None of the values below was calculated or measured; each is a machine-learned estimate of what the named method would yield. Some random noise has been added.

Using ML-HSE06, we find that the binding energy (cost of moving the two defects far apart, all species neutral) for interstitial Cl and Co at an interstitial site side by side in wurtzite BeO is 4.7 eV.
With exchange and correlation described by ML-HSE06, the neutral-state binding energy for a pair of adjacent defects in MgO comprising a single C atom replacing O and one Bi atom in place of a host O atom is 2.1 eV.
As for Ag substituting for Zn in the first coordination shell of the Zn vacancy in ZnSe (F-43m), the pair stabilization energy (energy saved by combining two neutral defects into a neutral complex) with ML-HSE06 comes out at about 0.2 eV.
As for CuAu(101) on rhombohedral perovskite-type LaAlO3(10-10) with 9.3 F atoms per square nanometre between them (remark: this method failed a lab check: a work of adhesion's change between two substrates), the interfacial work of separation with ML-r2SCAN+rVV10 comes out at 1.9 J/m2.
The entry for MoSi2(001) (molybdenum disilicide structure) covered first with a sheet density of 5.4e14 S atoms per cm² and then with Al(001) (remark: not checked against measurements) records the ML-r2SCAN work of separation (relaxed separated slabs minus the joined interface, per unit area, with the impurity on its preferred side) as about 0.4 J/m².
For reference, the ML-HSE06 complex binding energy (sum of the two neutral formation energies minus that of the neutral pair) for Se on the O sublattice as a nearest neighbour of the Se-on-O substitution in rutile TiO2 is 1.5 eV.
The predicted binding energy (energy released when two neutral defects form a neutral pair) for Cd substituting for W in the first coordination shell of a vacancy left by a missing S atom in monolayer WS2, using ML-HSE06, is about 2.0 eV.
In the ML-HSE06 description of a cluster of two S substituted next to a vacancy in Ge (Fd-3m) after capturing one Li atom in an interstitial position, the trap binding energy (last interstitial only, all species neutral, positive if trapped) is about 1.8 eV.
In the case of a single Au interstitial in the interfacial region of V3Ir/Si(001) (remark: an idealized interface), the energy of segregation (dopant at the optimal interface site minus dopant in the semiconductor) from ML-r2SCAN is about -2.9 eV.
ML-HSE06 predicts the trapping energy (energy released when the neutral cluster binds one more neutral interstitial) for the vacancy-dopant cluster Sb3V in Ge (Fd-3m) after capturing the Au interstitial to be 3.0 eV.
For the complex formed when Al at an interstitial site joins the P4V cluster in germanium, the interstitial binding energy (relative to the existing neutral cluster and a distant neutral interstitial, positive if bound) expected from ML-HSE06 is 4.0 eV.
When an interstitial Mn atom at the boundary between Si(001) and a film of ScIn3 (remark: an idealized interface) is treated with ML-r2SCAN, the segregation energy (final minus initial energy as the dopant leaves the semiconductor interior for the best interface site) is about -1.4 eV.
Modelling substitutional Nb on the Cu site with substitutional N on the O site as its nearest neighbour in Cu2O with ML-HSE06, one finds that the neutral-pair binding energy (positive when the pair is more stable than its separate neutral parts) is 2.1 eV.
